Neural-network predictions for materials that may not exist (not calculations)

ML-r2SCAN run on Ba2AsO5 (Pnma), (101) surface finished: scalar surface stress ½ Tr f (positive if tensile) = 0.21 N/m
ML-r2SCAN run on ZrSn (Cmcm), (010) surface finished: scalar surface stress ½ Tr f (positive if tensile) = 1.84 N/m
ML-r2SCAN run on Sc3Ag4Ni4 (Immm), (121) surface finished: scalar surface stress ½ Tr f (positive if tensile) = 1.27 N/m
ML-r2SCAN run on MgPd2 (P63/mmc), (10-11) surface finished: scalar surface stress ½ Tr f (positive if tensile) = 1.19 N/m
ML-r2SCAN run on NaH2PO2 (C2/c), (110) surface finished: scalar surface stress ½ Tr f (positive if tensile) = 0.04 N/m
ML-r2SCAN run on Ba2Pd2In3 (C2/m), (20-1) surface finished: scalar surface stress ½ Tr f (positive if tensile) = 0.63 N/m
ML-r2SCAN run on MgRh2P2 (I4/mmm), (103) surface finished: scalar surface stress ½ Tr f (positive if tensile) = 1.16 N/m
ML-r2SCAN run on Cu3Pd3Te8 (R-3m), (0001) surface finished: scalar surface stress ½ Tr f (positive if tensile) = 0.71 N/m
ML-r2SCAN run on CoFeB2 (P21/m), (102) surface finished: scalar surface stress ½ Tr f (positive if tensile) = 3.99 N/m
ML-r2SCAN run on SmNi4P4 (P42/n), (100) surface finished: scalar surface stress ½ Tr f (positive if tensile) = 0.83 N/m
ML-r2SCAN run on LaO2 (P21/c), (001) surface finished: scalar surface stress ½ Tr f (positive if tensile) = 1.83 N/m
ML-r2SCAN run on Nb7B2 (Pmmn), (010) surface finished: scalar surface stress ½ Tr f (positive if tensile) = 2.50 N/m
ML-r2SCAN run on bcc ruthenium, (211) surface finished: scalar surface stress ½ Tr f (positive if tensile) = 3.06 N/m
ML-r2SCAN run on strontium titanate (Pnma), (001) surface finished: scalar surface stress ½ Tr f (positive if tensile) = 0.42 N/m
ML-r2SCAN run on SrAu4In4 (P42/nmc), (001) surface finished: scalar surface stress ½ Tr f (positive if tensile) = 0.51 N/m
ML-r2SCAN run on SrPt5 (P6/mmm), (20-21) surface finished: scalar surface stress ½ Tr f (positive if tensile) = 1.65 N/m
ML-r2SCAN run on Mg3In4Sn3Pd2 (P-1), (01-2) surface finished: scalar surface stress ½ Tr f (positive if tensile) = 0.95 N/m
ML-r2SCAN run on Ni2P (Fm-3m), (100) surface finished: scalar surface stress ½ Tr f (positive if tensile) = 1.59 N/m
ML-r2SCAN run on CuAu4In2 (Cmmm), (112) surface finished: scalar surface stress ½ Tr f (positive if tensile) = 1.52 N/m
ML-r²SCAN+rVV10 run on C10H7N3S2 (P21/m), (101) surface finished: scalar surface stress ½ Tr f (positive if tensile) = 0.09 N/m
ML-r2SCAN run on La9In3N2 (P-3m1), (10-10) surface finished: scalar surface stress ½ Tr f (positive if tensile) = 0.96 N/m
ML-r2SCAN run on MgSnIrS4 (I-4), (100) surface finished: scalar surface stress ½ Tr f (positive if tensile) = 0.72 N/m
ML-r²SCAN+rVV10 run on CdZnTe2 (Pmc21), (110) surface finished: scalar surface stress ½ Tr f (positive if tensile) = 0.25 N/m
ML-r²SCAN+rVV10 run on TlNdSb2S7 (P21/c), (010) surface finished: scalar surface stress ½ Tr f (positive if tensile) = 0.16 N/m
ML-r²SCAN+rVV10 run on SrCaTe2 (R-3m), (10-17) surface finished: scalar surface stress ½ Tr f (positive if tensile) = 0.35 N/m
ML-r²SCAN+rVV10 run on La2ZrNbMoO6 (C2/m), (001) surface finished: scalar surface stress ½ Tr f (positive if tensile) = 0.61 N/m
ML-r2SCAN run on Pt2CoF5 (Cmcm), (001) surface finished: scalar surface stress ½ Tr f (positive if tensile) = 0.03 N/m
ML-r2SCAN run on SrPt2Al2 (I4/mmm), (001) surface finished: scalar surface stress ½ Tr f (positive if tensile) = 0.78 N/m
ML-r²SCAN+rVV10 run on PtMgSeO2 (C2/m), (110) surface finished: scalar surface stress ½ Tr f (positive if tensile) = 0.76 N/m
ML-r2SCAN run on Y3Au4 (R-3), (14-50) surface finished: scalar surface stress ½ Tr f (positive if tensile) = 0.98 N/m
ML-r2SCAN run on Ti2N2O (P63/mmc), (0001) surface finished: scalar surface stress ½ Tr f (positive if tensile) = -0.43 N/m
ML-r2SCAN run on Ti2Zn4Cu5O13 (C2/m), (010) surface finished: scalar surface stress ½ Tr f (positive if tensile) = 0.61 N/m